Machine-learning estimates (not calculations)

According to ML-r²SCAN, Ca3In2Ga2 (C2/m) has a states at the Fermi level of 0.333 per eV per atom.

At the ML-r²SCAN level, VZn2Co5Pt8 (P-1, No. 2) shows a states at the Fermi level of 0.517 per eV per atom.

According to ML-r²SCAN, Ni2Rh3Ir (P4/mmm, No. 123) has a states at the Fermi level of 1.13 per eV per atom.

At the ML-r²SCAN level, AlTi2Se4 (Pnnm, No. 58) shows a states at the Fermi level of 0.271 per eV per atom.

According to ML-r²SCAN, Y4FeBPd2Rh3 (R-3m, No. 166) has a states at the Fermi level of 0.446 per eV per atom.

According to ML-r²SCAN, Zr4CuGe (I422, No. 97) has a states at the Fermi level of 1.13 per eV per atom.

At the ML-r²SCAN level, Sc2MgAu (P4/mmm) shows a states at the Fermi level of 0.616 per eV per atom.

At the ML-r²SCAN level, CaHfZr2C4 (Imma, No. 74) shows a states at the Fermi level of 0.320 per eV per atom.

At the ML-r²SCAN+rVV10 level, RbCoUSe3 (Cmcm, No. 63) shows a states at the Fermi level of 0.256 per eV per atom.

At the ML-r²SCAN level, NaCu4S3 (P4/mmm) shows a states at the Fermi level of 0.420 per eV per atom.

At the ML-r²SCAN+rVV10 level, La10Hf3Se7 (C2/m) shows a states at the Fermi level of 0.585 per eV per atom.

According to ML-r²SCAN, SrIr2InSn (P4/nmm, No. 129) has a states at the Fermi level of 0.391 per eV per atom.

According to ML-r²SCAN, CaIrPdGa (R3m, No. 160) has a states at the Fermi level of 0.421 per eV per atom.

According to ML-r²SCAN, CaAg4Ge2 (P-6m2, No. 187) has a states at the Fermi level of 0.353 per eV per atom.

According to ML-r²SCAN, CrVRhGe (F-43m, No. 216) has a states at the Fermi level of 0.373 per eV per atom.

According to ML-r²SCAN, Sm4GaAl (C2/m, No. 12) has a states at the Fermi level of 0.621 per eV per atom.

At the ML-r²SCAN+rVV10 level, CaSrCuTe3 (Cmcm, No. 63) shows a states at the Fermi level of 0.517 per eV per atom.

At the ML-r²SCAN level, Nb6Mn16Ge7 (I4/mcm, No. 140) shows a states at the Fermi level of 0.635 per eV per atom.

According to ML-r²SCAN, CrCo3 (Pmmn) has a states at the Fermi level of 0.74 per eV per atom.

At the ML-r²SCAN level, Al3In6Ga2Ag (P-1, No. 2) shows a states at the Fermi level of 0.372 per eV per atom.

At the ML-r²SCAN level, La2Ru2Ga3 (C2/m, No. 12) shows a states at the Fermi level of 0.550 per eV per atom.

At the ML-r²SCAN level, Zr2Ni6Ge3 (P-62m, No. 189) shows a states at the Fermi level of 0.697 per eV per atom.

According to ML-r²SCAN, Ba2IrZn3Sc4 (P-4m2, No. 115) has a states at the Fermi level of 0.80 per eV per atom.

According to ML-r²SCAN, LaCu3Rh4O12 (Im-3, No. 204) has a states at the Fermi level of 0.315 per eV per atom.

At the ML-r²SCAN level, Ni3Sc (Cmmm) shows a states at the Fermi level of 0.708 per eV per atom.

According to ML-r²SCAN, Mg4Pd2Ga5 (P2/m, No. 10) has a states at the Fermi level of 0.293 per eV per atom.

At the ML-r²SCAN level, La6Ag5Zn (Cmmm, No. 65) shows a states at the Fermi level of 0.78 per eV per atom.

At the ML-r²SCAN level, Ti3In2 (R-3m, No. 166) shows a states at the Fermi level of 0.528 per eV per atom.

At the ML-r²SCAN level, Mg2PtAs (Amm2, No. 38) shows a states at the Fermi level of 0.342 per eV per atom.

At the ML-r²SCAN level, Y5Al6Sn4 (P2/m) shows a states at the Fermi level of 0.342 per eV per atom.

At the ML-r²SCAN level, MgScCo6 (P4/mmm, No. 123) shows a states at the Fermi level of 0.633 per eV per atom.

At the ML-r²SCAN level, Ca2AgIn3Sn4 (P-4m2, No. 115) shows a states at the Fermi level of 0.302 per eV per atom.